Rough figures, taken from calculations and perturbed at random.

For interstitial O next to interstitial O in cubic Y2O3 (Ia-3) (remark: O_i–O_i(-4) is lower with its parts further apart), the approximate DFT-HSE06 E_CBM - E(4−/2−) is about 2.62 eV.
If approximate DFT-HSE06 is used for a complex of the Cd vacancy and an I atom occupying a Te lattice site in sphalerite-type cadmium(II) telluride, the resulting E_CBM - E(1−/1+) is about 1.05 eV.
The entry for a Cu atom occupying a Zn lattice site in wurtzite zinc monoxide records the approximate DFT-HSE06 E_CBM - E(0/1+) as about 2.24 eV.
The approximate DFT-HSE06 prediction for the E_CBM - E(3+/5+) of C on O's site next to W on In's site in bixbyite In2O3 (Ia-3) (remark: C_O–W_In(+5) has rearranged away from the named sites; the host may rearrange around C_O–W_In(+5); C_O–W_In(+5) may not be converged; a level of C_O–W_In may be missing) is about 1.0 eV.
When a complex of a W atom occupying a Hf lattice site and a Sr atom occupying a Hf lattice site in baddeleyite-type hafnium(IV) oxide is treated with approximate DFT-HSE06, the E_CBM - E(3−/2−) is about 0.47 eV.
For La vacancy in rhombohedral LaAlO3 (R-3c), the E_CBM - E(2−/1−) expected from approximate DFT-HSE06 is about 4.92 eV.
For a complex of a Si atom occupying an In lattice site and a C atom occupying an O lattice site in bixbyite diindium trioxide (Ia-3) (remark: C_O–Si_In(+5) has rearranged away from the named sites; C_O–Si_In(+5) may not be converged; C_O–Si_In(+4) has rearranged away from the named sites), the approximate DFT-HSE06 E_CBM - E(4+/5+) is about 0.74 eV.
The value we adopt for the approximate DFT-HSE06 E_CBM - E(0/1+) of a complex of a Sn atom occupying a Ga lattice site and a Li atom occupying a Zn lattice site in indium gallium zinc oxide (P2/m, ordered alloy) is 2.5 eV.
[approximate DFT-HSE06] The E_CBM - E(3+/4+) for a complex of a Si atom occupying a Hf lattice site and a N atom occupying an O lattice site in monoclinic hafnium(IV) oxide (remark: N_O–Si_Hf(+4) has rearranged away from the named sites) is 4.44 eV.
In this work, the E_CBM - E(1−/0) for B on Al's site next to a vacancy of N in wurtzite AlN (P63mc) (remark: B_Al–v_N can rearrange into a lower defect) at the approximate DFT-HSE06 level is 1.24 eV.
The short answer is that the approximate DFT-HSE06 E_CBM - E(0/1+) for a complex of a Fe atom occupying a Ga lattice site and a Cl atom occupying an O lattice site in monoclinic gallium sesquioxide is 1.33 eV.
The approximate DFT-HSE06 result for the E_CBM - E(2−/0) of a complex of the Hf vacancy and a Si atom occupying a Hf lattice site in o-hafnium(IV) oxide (Pca2_1) (remark: the host may rearrange around Si_Hf–v_Hf(0); the host may rearrange around Si_Hf–v_Hf(-2)) is about 4.47 eV.
Approximate DFT-HSE06 predicts the E_CBM - E(2−/0) for a complex of the Ga vacancy and a Cd atom occupying a Ga lattice site in wurtzite gallium mononitride (P6_3mc) (remark: Cd_Ga–v_Ga(0) can rearrange into a lower defect; the host may rearrange around Cd_Ga–v_Ga(0); Cd_Ga–v_Ga can rearrange into a lower defect) to be 1.41 eV.
Density functional theory with approximate DFT-HSE06 puts the E_CBM - E(2+/4+) for a complex of a S atom occupying a C lattice site and an O atom occupying a C lattice site in 4H-carborundum (remark: O_C–S_C(+4) may not be converged) at about 2.98 eV.
The table lists the approximate DFT-HSE06 E_CBM - E(1+/3+) for a complex of a S atom occupying an O lattice site and a Ge atom occupying a Si lattice site in α-quartz silicon(IV) oxide (P3_221) (remark: Ge_Si–S_O(+3) may not be converged; the host may rearrange around Ge_Si–S_O(+3)) as 7.32 eV.
For a complex of the Al vacancy and a C atom occupying a N lattice site in 2H-aluminium nitride (remark: C_N–v_Al can rearrange into a lower defect), the E_CBM - E(3−/2−) expected from approximate DFT-HSE06 is 2.5 eV.
Approximate DFT-HSE06 E_CBM - E(2−/1−) for O vacancy in ZrSiO4 (I41/amd): about 0.55 eV.
